Estimated by a model fitted to DFT

We ran surrogate r2SCAN+rVV10 on a Hf5Te4 (110) (I4/m)/LaRh2 (110) (Fd-3m) stack and found that its interface separation energy is 2.54 J m-2.